Machine-learning estimates, not calculations

Cmcm CrB(010) on F-43m CdS(100) by surrogate r²SCAN+rVV10 (remark: this method failed a lab check: work of separation) → work of separation 2.3 J/m²
Fe(110)/baddeleyite-structured ZrO<sub>2</sub>(111) interface by surrogate r²SCAN+rVV10 (remark: this method failed a lab check: a work of adhesion's change between two substrates) → work of separation 1.5 J/m²
CoAl(110)/TiAl-ended Ti<sub>3</sub>AlC(111) interface by surrogate r²SCAN+rVV10 (remark: this method has passed no lab check, and failed one on pairs that react) → work of separation 4.2 J/m²
ZrSi<sub>2</sub>(001) with a Zr<sub>5</sub>Te<sub>4</sub>(110) overlayer by surrogate r²SCAN+rVV10 → work of separation 1.9 J/m²
CuAlSe<sub>2</sub>(110) with a ScAuSn(110) overlayer by surrogate r²SCAN+rVV10 → work of separation 1.1 J/m²
Nb<sub>2</sub>AlC(0001) with an Y<sub>5</sub>Si<sub>3</sub>(0001) overlayer by surrogate r²SCAN+rVV10 → work of separation 3.7 J/m²
CuSe<sub>2</sub>(101) with a ScPt(110) overlayer by surrogate r²SCAN+rVV10 → work of separation 2.4 J/m²
P6/mmm La10Si8O3(10-10) on Cmcm NiB(010) by surrogate r²SCAN+rVV10 → work of separation 2.3 J/m²
Zr<sub>3</sub>Te(110) with an YGa<sub>2</sub>(10-11) overlayer by surrogate r²SCAN+rVV10 → work of separation 3 J/m²
LiZn(110) with a δ-NbN(100) overlayer by surrogate r²SCAN+rVV10 → work of separation 1.5 J/m²
Rh(111) with an Ir<sub>4</sub>Si<sub>5</sub>(001) overlayer by surrogate r²SCAN+rVV10 → work of separation 4.5 J/m²
Si(110) with a Bi<sub>2</sub>GeO<sub>5</sub>(100) overlayer by surrogate r²SCAN+rVV10 → work of separation 2.2 J/m²